Estimates from a network trained on simulations for possibly hypothetical materials (not first-principles results)

Sr4CuO2(O2)3 (space group Cc) / ML-r²SCAN+U shifted to the HSE06 gap / estimated onset–gap separation (E_onset − E_gap): 0.07 eV
Ce5Gd5Se4S6I10 (space group Immm) / ML-r²SCAN+rVV10 shifted to the HSE06 gap / estimated onset–gap separation (E_onset − E_gap): 0.17 eV
tantalum chromium tungsten oxide (Ta5Cr2W3O20) (space group P-6) / ML-r²SCAN+U shifted to the HSE06 gap / estimated onset–gap separation (E_onset − E_gap): 0.19 eV
LaBiSe3 (space group Cmcm) / ML-r²SCAN+rVV10 shifted to the HSE06 gap / estimated onset–gap separation (E_onset − E_gap): 0.37 eV
gallium silver oxide (GaAgO3) (space group Pbcm) / ML-r²SCAN shifted to the HSE06 gap / estimated onset–gap separation (E_onset − E_gap): 0.23 eV
potassium thallium uranium oxide (KTlUO4) (space group I4mm) / ML-r²SCAN shifted to the HSE06 gap / estimated onset–gap separation (E_onset − E_gap): 0.48 eV
barium indium fluoride (BaInF5) (space group I23) / ML-r²SCAN shifted to the HSE06 gap + SOC / estimated onset–gap separation (E_onset − E_gap): 0.21 eV
manganese vanadium oxide (MnV3O9) (space group Pmna) / ML-r²SCAN+U shifted to the HSE06 gap / estimated onset–gap separation (E_onset − E_gap): 0.12 eV
LuLa3S4F4 (space group Amm2) / ML-r²SCAN shifted to the HSE06 gap + SOC / estimated onset–gap separation (E_onset − E_gap): 0.67 eV
Ge14H18BrNO3 (space group P-1) / ML-r²SCAN+rVV10 shifted to the HSE06 gap / estimated onset–gap separation (E_onset − E_gap): 0.12 eV
Y3Pb2SeF15 (space group Cm) / ML-r²SCAN shifted to the HSE06 gap / estimated onset–gap separation (E_onset − E_gap): 0.09 eV
MgY2O4 (space group P6322) / ML-r²SCAN+U shifted to the HSE06 gap / estimated onset–gap separation (E_onset − E_gap): 0.38 eV
potassium iridium sulfide (KIrS2) (space group R-3m) / ML-r²SCAN shifted to the HSE06 gap / estimated onset–gap separation (E_onset − E_gap): 0.23 eV
RbIrIO6 (space group P312) / ML-r²SCAN shifted to the HSE06 gap / estimated onset–gap separation (E_onset − E_gap): 0.06 eV
Ca2ScSbO6 (space group P21/c) / ML-r²SCAN shifted to the HSE06 gap / estimated onset–gap separation (E_onset − E_gap): 0.34 eV
Bi3SO2F3 (space group P3m1) / ML-r²SCAN shifted to the HSE06 gap + SOC / estimated onset–gap separation (E_onset − E_gap): 0.19 eV
indium scandium fluoride (InScF6) (space group C2/m) / ML-r²SCAN+rVV10 shifted to the HSE06 gap / estimated onset–gap separation (E_onset − E_gap): 0.31 eV
potassium silver cerium sulfide (K2Ag2CeS4) (space group C2/m) / ML-r²SCAN+rVV10 shifted to the HSE06 gap / estimated onset–gap separation (E_onset − E_gap): 0.32 eV
KGaTeO5 (space group C2/c) / ML-r²SCAN shifted to the HSE06 gap / estimated onset–gap separation (E_onset − E_gap): 0.62 eV
C14H15F3O4S (space group P-1) / ML-r²SCAN+rVV10 shifted to the HSE06 gap / estimated onset–gap separation (E_onset − E_gap): 0.03 eV
molybdenum sulfide (MoS3) (space group P-1) / ML-r²SCAN shifted to the HSE06 gap / estimated onset–gap separation (E_onset − E_gap): 0.25 eV
MnGeSi2N5 (space group Cm) / ML-r²SCAN shifted to the HSE06 gap / estimated onset–gap separation (E_onset − E_gap): 0.24 eV
Mn4XeOF14 (space group P1) / ML-r²SCAN+U+rVV10 shifted to the HSE06 gap / estimated onset–gap separation (E_onset − E_gap): 0.09 eV
Ba2MgCuCr2F14 (space group C2/c) / ML-r²SCAN+U shifted to the HSE06 gap / estimated onset–gap separation (E_onset − E_gap): 0.10 eV
Sm4SnGeO10 (space group C2/c) / ML-r²SCAN shifted to the HSE06 gap (remark: 4f levels left out) / estimated onset–gap separation (E_onset − E_gap): 0.26 eV
Sr26PbSe13S14 (space group P1) / ML-r²SCAN+rVV10 shifted to the HSE06 gap / estimated onset–gap separation (E_onset − E_gap): 0.35 eV
gallium hafnium oxide (Ga2HfO5) (space group R3m) / ML-r²SCAN shifted to the HSE06 gap / estimated onset–gap separation (E_onset − E_gap): 0.16 eV
Cs3KZn2Pb2 (space group Pm) / ML-r²SCAN shifted to the HSE06 gap / estimated onset–gap separation (E_onset − E_gap): 0.27 eV
C9H10CoO9 (space group P-1) / ML-r²SCAN+U shifted to the HSE06 gap / estimated onset–gap separation (E_onset − E_gap): 0.12 eV
MgBeTe2H20C6N4 (space group Pbcm) / ML-r²SCAN+rVV10 shifted to the HSE06 gap / estimated onset–gap separation (E_onset − E_gap): 0.11 eV
Al3Ga2Te5S3O2 (space group P21/c) / ML-r²SCAN+rVV10 shifted to the HSE06 gap / estimated onset–gap separation (E_onset − E_gap): 0.46 eV
nickel aluminum niobium oxide (NiAlNbO6) (space group P312) / ML-r²SCAN shifted to the HSE06 gap / estimated onset–gap separation (E_onset − E_gap): 0.15 eV